{"formula": "C15 ScNi₂ (100)/orthorhombic AlGaN₂ (010) [wurtzite (10-10)]", "xc": "ML-r2SCAN+rVV10 with HSE06 band edges", "remark": "this method failed a lab check", "Schottky barrier Φn [eV]": 1.94}
{"formula": "hexagonal Ru (101̄0)/hexagonal CdSe (0001)A", "xc": "ML-r2SCAN+rVV10 with HSE06 band edges", "remark": "this method failed a lab check", "Schottky barrier Φn [eV]": 0.09}
{"formula": "cubic Fe (111)/rhombohedral MgCN₂ (011̄2)", "xc": "ML-r2SCAN+rVV10 with HSE06 band edges", "remark": "this method failed a lab check", "Schottky barrier Φn [eV]": 1.92}
{"formula": "cubic RuAl (111)/orthorhombic YAlO₃ (110)", "xc": "ML-r2SCAN+rVV10 with HSE06 band edges", "remark": "this method failed a lab check", "Schottky barrier Φn [eV]": 3.41}